GaS in R-3m by ML-r2SCAN+rVV10 shifted to the HSE06 gap → refractive index at 589 nm for light polarized along c 2.63
Ba<sub>4</sub>Li<sub>4</sub>PuBi<sub>3</sub>O<sub>16</sub> in I4mm, No. 107 by ML-r2SCAN shifted to the HSE06 gap → refractive index at 589 nm for light polarized along c 2.21
CaMgSi<sub>2</sub>F<sub>12</sub> in R-3, No. 148 by ML-r2SCAN+rVV10 shifted to the HSE06 gap → refractive index at 589 nm for light polarized along c 1.38
Sr2MnTe3 in Pnma by ML-r2SCAN+rVV10 shifted to the HSE06 gap → refractive index at 589 nm for light polarized along c 2.80
LiCaSBr in P3m1, No. 156 by ML-r2SCAN+rVV10 shifted to the HSE06 gap → refractive index at 589 nm for light polarized along c 1.93
Cu4WO5 in C2 by ML-r2SCAN shifted to the HSE06 gap → refractive index at 589 nm for light polarized along c 2.80
Al<sub>3</sub>O<sub>4</sub> in Pbcm, No. 57 by ML-r2SCAN+U shifted to the HSE06 gap → refractive index at 589 nm for light polarized along c 1.86
Cs<sub>2</sub>KYAs<sub>2</sub> in Ibam, No. 72 by ML-r2SCAN+rVV10 shifted to the HSE06 gap → refractive index at 589 nm for light polarized along c 2.96
Na<sub>7</sub>O<sub>2</sub>I<sub>2</sub>F in I4/mmm, No. 139 by ML-r2SCAN shifted to the HSE06 gap → refractive index at 589 nm for light polarized along c 1.76
LiCuAgBr3 in P63/mmc by ML-r2SCAN shifted to the HSE06 gap → refractive index at 589 nm for light polarized along c 2.02
RuBr<sub>2</sub>Cl<sub>2</sub> in Cmmm, No. 65 by ML-r2SCAN+rVV10 shifted to the HSE06 gap → refractive index at 589 nm for light polarized along c 3.16
C<sub>12</sub>H<sub>20</sub>BPGe in P2<sub>1</sub>, No. 4 by ML-r2SCAN+rVV10 shifted to the HSE06 gap → refractive index at 589 nm for light polarized along c 1.77
KTl2PbBr5 in Cmc21 by ML-r2SCAN+rVV10 shifted to the HSE06 gap → refractive index at 589 nm for light polarized along c 2.21
NbF5 in Pnma by ML-r2SCAN+rVV10 shifted to the HSE06 gap → refractive index at 589 nm for light polarized along c 1.56
YAgF<sub>4</sub> in Cmmm, No. 65 by ML-r2SCAN shifted to the HSE06 gap → refractive index at 589 nm for light polarized along c 1.53
CaIn<sub>2</sub>VF<sub>6</sub> in P4/m, No. 83 by ML-r2SCAN+U shifted to the HSE06 gap → refractive index at 589 nm for light polarized along c 1.93
Cs3Tl3CdI8 in R-3m by ML-r2SCAN+U+rVV10 shifted to the HSE06 gap → refractive index at 589 nm for light polarized along c 2.06
Ca<sub>3</sub>Ta<sub>2</sub>O<sub>8</sub> in R-3m, No. 166 by ML-r2SCAN shifted to the HSE06 gap → refractive index at 589 nm for light polarized along c 1.89
PbS<sub>3</sub>O<sub>10</sub> in Pbcn, No. 60 by ML-r2SCAN shifted to the HSE06 gap → refractive index at 589 nm for light polarized along c 1.72
K<sub>2</sub>SnIBr<sub>3</sub> in I4mm, No. 107 by ML-r2SCAN+rVV10 shifted to the HSE06 gap → refractive index at 589 nm for light polarized along c 2.17
MgPdF<sub>6</sub> in R-3, No. 148 by ML-r2SCAN shifted to the HSE06 gap → refractive index at 589 nm for light polarized along c 1.77
TbYS3 in Pnma by ML-r2SCAN+rVV10 shifted to the HSE06 gap → refractive index at 589 nm for light polarized along c 2.77
BaMnF<sub>4</sub> in Cmc2<sub>1</sub>, No. 36 by ML-r2SCAN+U shifted to the HSE06 gap → refractive index at 589 nm for light polarized along c 1.54
Fr3WH7 in Fmm2 by ML-r2SCAN shifted to the HSE06 gap → refractive index at 589 nm for light polarized along c 1.96
Cu2Mn2O7 in C2/c by ML-r2SCAN+U shifted to the HSE06 gap → refractive index at 589 nm for light polarized along c 2.77
RuI<sub>3</sub>F in Cmcm, No. 63 by ML-r2SCAN+rVV10 shifted to the HSE06 gap → refractive index at 589 nm for light polarized along c 3.39
CsLiMnSe<sub>2</sub> in I-4m2, No. 119 by ML-r2SCAN shifted to the HSE06 gap → refractive index at 589 nm for light polarized along c 2.19
Cs3Rb3Ti6GeO17 in P4mm by ML-r2SCAN shifted to the HSE06 gap → refractive index at 589 nm for light polarized along c 1.87
La<sub>8</sub>Si<sub>4</sub>N<sub>8</sub>Cl<sub>7</sub>O<sub>4</sub>F in P-1, No. 2 by ML-r2SCAN+U shifted to the HSE06 gap → refractive index at 589 nm for light polarized along c 2.09
TlAg<sub>2</sub>NbS<sub>4</sub> in Ama2, No. 40 by ML-r2SCAN shifted to the HSE06 gap → refractive index at 589 nm for light polarized along c 2.74
LaAuO3 in Pbcm by ML-r2SCAN shifted to the HSE06 gap → refractive index at 589 nm for light polarized along c 2.55
Cs<sub>6</sub>AuCl<sub>5</sub> in C2/m, No. 12 by ML-r2SCAN+rVV10 shifted to the HSE06 gap → refractive index at 589 nm for light polarized along c 1.71